Neural-network predictions for materials that may not exist (not simulated directly):

## YPd$_{3}$ in contact with GaAs(100)
ML-r²SCAN results
interfacial energy γ: 0.28 J/m^2

## Ag(001) on SrMoO4(001) (scheelite structure)
ML-r²SCAN+rVV10 results
remark: this method failed a lab check
work of separation W$_{sep}$: 0.52 J/m^2

## CsLiUTe3 [Cmcm]
ML-HSE results
predicted electronic band gap: 1.81 eV

## Y$_{2}$O$_{6}$S [C2/c]
ML-r²SCAN results
r2SCAN high-frequency relative permittivity: 3.47